Properties predicted by machine learning (not first-principles results):

[ML-r²SCAN+rVV10 with HSE06 band edges] cubic Au(100) on top of rhombohedral AlF3(10-11) (remark: this method failed a lab check): Schottky barrier to the conduction band = 2.42 eV
[ML-r²SCAN+rVV10 with HSE06 band edges] TaN(11-20) (P-62m) on top of cubic LiCl(100) (remark: this method failed a lab check): Schottky barrier to the conduction band = 5.37 eV
[ML-r²SCAN+rVV10 with HSE06 band edges] orthorhombic NiSi(111) on top of hexagonal MoS2(0001) (remark: this method failed a lab check): Schottky barrier to the conduction band = 0.53 eV
[ML-r²SCAN+rVV10 with HSE06 band edges] Pm-3m HfIr3(100) on Pm-3m KMgF3(110), fit 2 (remark: this method failed a lab check): Schottky barrier to the conduction band = 2.90 eV
[ML-r²SCAN+rVV10 with HSE06 band edges] P63mc MoN(11-20) on R-3m Ba3V2O8(0001) (remark: this method failed a lab check): Schottky barrier to the conduction band = 0.65 eV
[ML-r²SCAN+rVV10 with HSE06 band edges] cubic Pd(100) on top of tetragonal Si3Ge(112) [diamond structure (110)] (remark: this method failed a lab check): Schottky barrier to the conduction band = 0.53 eV
[ML-r²SCAN+rVV10 with HSE06 band edges] Fm-3m ThN(111) on R-3 ZnGeO3(0001), fit 2 (remark: this method failed a lab check): Schottky barrier to the conduction band = -0.09 eV
[ML-r²SCAN+rVV10 with HSE06 band edges] hexagonal Ru7B3(11-20) on top of tetragonal Ba3In2O6(001) (remark: this method failed a lab check): Schottky barrier to the conduction band = -0.18 eV